Rough figures, taken from calculations and perturbed at random.

Result for monolayer GeSe in contact with ZrTe2, approximate r2SCAN+rVV10 level, unrelaxed work of separation: about 0.4 J/m².
The approximate DFT (r2SCAN) unrelaxed work of separation for the interface between crystalline Zr3TaC4 and a-ZrO2, with 7 O/nm² at the interface (remark: a learned potential made the glass) is 2.75 J/m².
Within approximate r2SCAN+rVV10, the unrelaxed work of separation for monolayer MoTe2 in contact with Ti(10-10) (remark: the sheet didn't stay whole) comes to about 2.29 J/m².
Checked the approximate DFT (r2SCAN) unrelaxed work of separation for the interface between crystalline Ru and a-HfSiO4 (remark: a learned potential made the glass) and got 0.72 J/m².
Going by approximate DFT (r2SCAN), the unrelaxed work of separation for the interface between crystalline Ta3ZrN4 and a-ZrO2 (remark: a learned potential made the glass) should be about 0.92 J/m².
In this work, the unrelaxed work of separation for the interface between Ca3Cr and a-SiO2 (remark: a learned potential made the glass) at the approximate DFT (r2SCAN) level is 3.37 J/m².
The entry for CdCo on amorphous SiO2 (remark: a learned potential made the glass) records the approximate DFT (r2SCAN) unrelaxed work of separation as 0.07 J/m².
We consider the interface between crystalline MoPd and a-HfSiO4 (remark: a learned potential made the glass), for which the approximate DFT (r2SCAN) unrelaxed work of separation is about 1.3 J/m².
The approximate DFT (r2SCAN) result for the unrelaxed work of separation of the interface between Mo3Re and a-HfO2 (remark: a learned potential made the glass) is 2.62 J/m².
The approximate DFT (r2SCAN) value of the unrelaxed work of separation for the interface between crystalline Ti3ZrN4 and a-HfO2, with 2 O/nm² at the interface (remark: a learned potential made the glass) is 3.64 J/m².
The approximate DFT (r2SCAN) result for the unrelaxed work of separation of the interface between crystalline Lu and a-ZrO2, with 2 O/nm² at the interface (remark: a learned potential made the glass) is about 5.76 J/m².
With the approximate r2SCAN+rVV10 functional, the unrelaxed work of separation for monolayer MoTe2 in contact with TaN(110) works out to 1.07 J/m².
The approximate r2SCAN+rVV10 data give the unrelaxed work of separation for monolayer ZrS2 on Mo(111) (remark: the sheet didn't stay whole) as about 2.1 J/m².
